Q: What does ML-r2SCAN give for cubic Zr3Co3N (space group Fd-3m)?
A: The direction-averaged coefficient of linear thermal expansion (CLTE) at room temperature is 8.5 ×10⁻⁶ K⁻¹.

Task: estimate the ML-r2SCAN result for monoclinic Sc2CoGe3 (space group Cm).
Answer: direction-averaged coefficient of linear thermal expansion (CLTE) at room temperature 13.0 ×10⁻⁶ K⁻¹

Task: estimate the ML-r2SCAN, quasi-harmonic to first order result for monoclinic Sr7Bi4 (space group C2/m).
Answer: mean linear thermal expansion coefficient at room temperature from r2SCAN 17.8 ×10⁻⁶ K⁻¹

Task: estimate the ML-r2SCAN result for monoclinic Ca3Al3Zn2Ga2O10 (space group P21/c).
Answer: direction-averaged coefficient of linear thermal expansion (CLTE) at room temperature 8.1 ×10⁻⁶ K⁻¹

Task: estimate the ML-r2SCAN result for triclinic H9C4SeN4 (space group P-1).
Answer: direction-averaged coefficient of linear thermal expansion (CLTE) at room temperature 25.4 ×10⁻⁶ K⁻¹

Q: What does ML-r2SCAN, quasi-harmonic to first order give for orthorhombic CoGe (space group Pnma)?
A: The mean linear thermal expansion coefficient at room temperature from r2SCAN is 10.9 ×10⁻⁶ K⁻¹.

Q: What does ML-r2SCAN, quasi-harmonic to first order give for rhombohedral Ta3Nb2Ge4 (space group R-3)?
A: The mean linear thermal expansion coefficient at room temperature from r2SCAN is 7.9 ×10⁻⁶ K⁻¹.

Task: estimate the ML-r2SCAN, quasi-harmonic to first order result for orthorhombic Fe14CoGa (space group Cmmm).
Answer: mean linear thermal expansion coefficient at room temperature from r2SCAN 11.6 ×10⁻⁶ K⁻¹